{"formula": "ZnGaPO", "sg": "P2", "case": "S on O's site, in the growth that favours it most", "xc": "ML-r²SCAN with HSE06 band edges", "remark": "further charges may be stable", "formation energy with Fermi level in mid gap [eV]": 0.65}
{"formula": "tetragonal ZrAl3(001) on an orthorhombic Y3GaO6(110) substrate", "xc": "ML-r²SCAN+rVV10 with HSE06 band edges", "remark": "this method failed a lab check", "electron barrier [eV]": 1.45}
{"formula": "Pt host with Tl solute at T = 700 K", "xc": "ML-DFT-r2SCAN", "free energy of segregation to grain boundaries [eV]": -0.43}
{"formula": "melt-quenched amorphous Hf0.88Ta0.08Nb0.04O2.06", "xc": "ML-r²SCAN+rVV10", "remark": "a learned potential made the glass", "density [g/cm³]": 9.19}
{"formula": "Cl4O25Sn2V14", "sg": "P2/c", "xc": "ML-DFT-HSE06", "estimated band gap [eV]": 1.66}
{"formula": "MgO6PdV", "sg": "P-31c", "xc": "ML-DFT-r2SCAN", "remark": "without LO-TO splitting", "highest zone-center phonon [cm-1]": 718}
{"formula": "hexagonal HfPRu", "case": "Ru–Hf antisite pair, charge: 0", "xc": "ML-DFT-r2SCAN", "energy to exchange two nearby atoms [eV]": 2.39}
{"formula": "Pt2RhTe", "sg": "Cmcm", "xc": "ML-DFT-r2SCAN", "formation energy [eV/atom]": -0.07}
{"formula": "CuFRaSe", "sg": "P4/nmm", "case": "antisite Se on the F sublattice (Se_F)", "xc": "ML-DFT-HSE06", "remark": "further charges may be stable", "transition level above valence band (0/-1) [eV]": 0.11}
{"formula": "α-LiO8PrW2", "case": "(1-32)-oriented surface", "xc": "ML-DFT-r2SCAN", "remark": "4f levels left out", "ionization potential [eV]": 7.58}
{"formula": "SiGe (Ge fraction 0.71875)/SiGe (Ge fraction 0.96875) interface on a (001) Si0.5Ge0.5 substrate", "xc": "ML-HSE06 + spin-orbit coupling", "remark": "this method failed a lab check", "electron barrier from the first layer into the second [eV]": 0.09}
{"formula": "Ag4Cl2S", "sg": "Fd-3m", "xc": "ML-r²SCAN+rVV10", "estimated band gap [eV]": 1.05}